Estimated by a model fitted to DFT

CuAu-I ordered InGaAs2 in P-4m2, Cu on the Ga site next to substitutional Sc on the Ga sublattice, an ordered alloy / ML-HSE06 / association energy for Cu_Ga(-2) + Sc_Ga(0) → Cu_Ga–Sc_Ga(-2) 0 eV
beta-Ga2O3 in C2/m, Li at an interstitial site immediately neighbouring an extra Ga atom between lattice sites / ML-estimated HSE06 / binding energy with pair and constituents neutral -0.02 eV
4H-SiC, vacancy left by a missing Si atom as a nearest neighbour of an extra K atom between lattice sites / estimated HSE06 / complex binding energy for total charge -2 3.38 eV
zincite (ZnO), complex of a fluorine interstitial and interstitial hydrogen / estimated HSE06 / complex binding energy for total charge 0 1.09 eV
α-quartz SiO2, Ge_Si-P_Si complex / estimated HSE06 / binding energy at E_F = the conduction band's bottom 0.53 eV
rutile SnO2, C on O's site next to Hf on Sn's site / ML-predicted HSE06 / binding energy of the pair in charge state -1 -0.43 eV
hexagonal La2O3, Ca_La substitutional defect in the first coordination shell of I on the O sublattice / ML-estimated HSE06 / energy lowering upon pairing, Ca_La(-1) + I_O(-1) → Ca_La–I_O(-2) 0.53 eV
monoclinic ZrO2, Cl-on-O substitution and the Hf-on-Zr substitution side by side / surrogate HSE06 / neutral complex dissociation energy 0.09 eV
germanium, complex of one Te atom in place of a host Ge atom and a single O interstitial at nearest-neighbour separation / ML-predicted HSE06 / binding energy (Fermi level at the conduction band's bottom) 0.11 eV
bixbyite In2O3, Na in place of one In atom beside Al substituting for In / estimated HSE06 / energy released by the reaction Al_In(0) + Na_In(0) → Al_In–Na_In(0) 0.57 eV
wurtzite AlN, As on N's site next to interstitial C / ML-predicted HSE06 / complex binding energy with E_F at the valence band's top -1.04 eV
monoclinic HfO2 in P21/c, Si at a site normally held by Hf next to the Be_i defect / ML-predicted HSE06 / neutral-state association energy 2.04 eV